Values estimated by a neural network (not first-principles results).

crystal  space group  case  functional  formation energy [eV]
SrPd4Ti8  I4/mmm  neutral Ti vacancy, Ti-rich  ML-DFT (r2SCAN)  1.65
Mg₂GaBS₄  I-4, No. 82  neutral vacancy on the magnesium sublattice (V(Mg)), Mg-rich regime  ML-DFT (r2SCAN)  3.24
Li₈V₅S₁₄  P2₁/m, No. 11  neutral vacancy on the lithium sublattice (v(Li)), Li-rich regime  ML-r²SCAN+rVV10  2.46
Mg₃AgIr₃Au  Im-3m, No. 229  neutral vacancy on the iridium sublattice (V(Ir)), Ir-rich regime  ML-DFT (r2SCAN)  0.39
FeIr₄Zn₂Ge  P4/mmm, No. 123  neutral vacancy on the zinc sublattice (V(Zn)), Zn-rich regime  ML-DFT (r2SCAN)  1.72
PdBe₂H₆  R-3, No. 148  neutral vacancy on the palladium sublattice (V(Pd)), Pd-rich regime  ML-r²SCANh  2.16
CuCd2ZnO4  Pmn21  neutral Cd vacancy, Cd-rich  ML-DFT (r2SCAN)  4.28
LiSbTe₂  C2/c, No. 15  neutral vacancy on the tellurium sublattice (V(Te)), Te-rich regime  ML-r²SCAN+rVV10  1.36
Li₂ZrGeS₄  P2/m, No. 10  neutral vacancy on the zirconium sublattice (V(Zr)), Zr-rich regime  ML-r²SCAN+rVV10  5.94
RhY₂  P4/mmm, No. 123  neutral vacancy on the rhodium sublattice (V(Rh)), Rh-rich regime  ML-DFT (r2SCAN)  2.30
Ba₂InPuO₆  P-1, No. 2  neutral vacancy on the indium sublattice (V(In)), In-rich regime  ML-DFT (r2SCAN)  5.95
La₂₄Mg₄Fe₇Mo  C2/m, No. 12  neutral vacancy on the magnesium sublattice (V(Mg)), Mg-rich regime  ML-DFT (r2SCAN)  0.87